Machine-learning estimates, not calculations

## cubic boron monoarsenide, copper–fluorine defect pair (Cuᵢ–F_As)
estimated DFT-HSE06 results
binding energy Eb for Fermi level at the valence band maximum (isolated defects minus complex): -0.13 eV

## zinc blende boron nitride, zirconium–aluminum defect pair (Zr_B–Al_B)
surrogate DFT-HSE06 results
binding energy Eb for Al_B⁰ + Zr_B⁺ -> (Al_B–Zr_B)⁺ (isolated defects minus complex): -0.06 eV

## alpha-gallium mononitride, gallium–fluorine defect pair (Gaᵢ–F_N)
ML-predicted DFT-HSE06 results
binding energy Eb for F_N²⁺ + Gaᵢ⁺ -> (F_N–Gaᵢ)³⁺ (isolated defects minus complex): 0.29 eV

## 4H-SiC [P63mc], B on Si's site next to interstitial K
estimated DFT-HSE06 results
binding energy Eb for B_Si⁻ + Kᵢ⁺ -> (B_Si–Kᵢ)⁰ (isolated defects minus complex): 0.94 eV

## monoclinic hafnium(IV) oxide [P2₁/c, monoclinic], tellurium–lutetium defect pair (Te_O–Lu_Hf)
estimated DFT-HSE06 results
binding energy Eb for neutral defects (isolated defects minus complex): 1.97 eV

## hexagonal lanthanum sesquioxide [P3̄m1, trigonal], manganese–yttrium defect pair (Mnᵢ–Y_La)
ML-DFT-HSE06 results
binding energy Eb for Y_La⁰ + Mnᵢ⁰ -> (Y_La–Mnᵢ)⁰ (isolated defects minus complex): 0.25 eV

## bixbyite diindium trioxide [Ia3̄, cubic], silicon–copper defect pair (Si_In–Cu_In)
ML-DFT-HSE06 results
binding energy Eb for Fermi level at the conduction band minimum (isolated defects minus complex): 1 eV

## wurtzite aluminium nitride [P6₃mc, hexagonal], lithium–arsenic defect pair (Li_Al–As_N)
ML-DFT-HSE06 results
binding energy Eb for As_N³⁺ + Li_Al⁺ -> (As_N–Li_Al)⁴⁺ (isolated defects minus complex): 5.48 eV